Approximate values: calculated results with some random noise added.

In the case of interstitial Cr (Crᵢ) diffusion in rutile GeO₂ (3+ charge state, unpaired electrons: 3), the migration barrier (along [1 0 0]) from approximate HSE06 is 1.7 eV.
Within approximate HSE06, the binding energy (positive if they attract) (between neutral defects) for the Cl_{O}–Cl_{O} pair in cuprite (Cu₂O) comes to about 1.70 eV.
[approximate r2SCAN] The lowest energy found relative to the nearest pair (charge +2, 4.41 Å apart) for the As_{Ge}–F_{O} pair in tetragonal GeO₂ is about -0.3 eV.
This section concerns Sc in place of Ga or In at the interface of In0.5Ga0.5As on InP(001) (0.72×10¹⁴ per cm²), whose shift of the band offsets (In0.5Ga0.5As less InP) in approximate r2SCAN is about 0.00 eV.
This section concerns Cl_i at the Si/Si₀.₇₅Ge₀.₂₅(001) heterointerface (0.83×10¹⁴ per cm²) (remark: the alloy is an ordered stand-in), whose segregation energy (from the interior of Si) in approximate r2SCAN is 0.03 eV.
Result for the Sb_Ge defect with 2 Ti, 2 Ge and 2 Si neighbours in amorphous Ti₀.₅₀(Si,Ge)0.50 at its contact with the Si₀.₅Ge₀.₅ substrate (site 5, wide sample 9), approximate r²SCAN (VASP, relaxed) level, segregation energy from the bulk: about -1.35 eV.
The approximate r2SCAN number for the lowest energy found relative to the nearest pair (charge 0, 4.37 Å apart) of the Sc_{Al}–Y_{Al} pair in AlN is -0.14 eV.
The approximate LDA (VASP, on a learned potential's structure) result for the segregation energy per defect of a (11-22) grain boundary in Ru with S in hole 1 and its tight atom taken out is about -1.8 eV.
Approximate r2SCAN migration barrier (within the (0 0 1) plane) for interstitial Ru (Ruᵢ) diffusion in rhombohedral YOF (2+ charge state) (remark: r2SCAN's barrier changed by +0.42 eV from the smaller supercell to the larger, so it may not be converged in the cell's size; In r2SCAN the search met a form with two or more host atoms on other elements' sites, 3.0 eV under the path's top; If the spin changes on the way, to 2 unpaired electrons, the barrier in r2SCAN could be as low as 4.18 eV; If the spin changes on the way, to 2 unpaired electrons, the barrier in HSE06 could be as low as 4.18 eV): about 5.3 eV.
The short answer is that the approximate r²SCAN+rVV10 with HSE06 band edges conduction offset (film less substrate) for the orthorhombic Nd₂S₃(100)/cubic antiperovskite Ca₃PN(110) interface (remark: 4f levels left out) is about -2.26 eV.
For Al- or Ga-site Sc at the Al₀.₂₅Ga₀.₇₅N-on-GaN(0001) interface (2.85×10¹⁴ per cm²), we find the approximate r2SCAN shift of the band offsets (Al0.25Ga0.75N less GaN) to be 0.00 eV.
Here the metastable transition level below conduction band (-6/-7) for the W_{Hf}–v_{Zr} pair in ordered Hf₀.₅Zr₀.₅O₂ (Pc, #7, an ordered alloy) (remark: some electrons of W_Hf–v_Zr(-7) may be the host's own; W_Hf–v_Zr(-7) may not be converged; a level of W_Hf–v_Zr may be missing) is given by approximate HSE06 as -0.05 eV.
We consider the Mo(110)–1L GeSe interface (remark: the sheet didn't stay whole), for which the approximate r²SCAN+rVV10 unrelaxed work of separation is 4.1 J/m².
Approximate dielectric-dependent hybrid+SOC predicts the hole barrier from the first layer into the second for a Sr₀.₅Pb₀.₅SnO₃/Sr₀.₅Ca₀.₅ZrO₃ heterostructure, coherently strained to (001)-oriented Sr₀.₅Ca₀.₅ZrO₃ to be 1.0 eV.
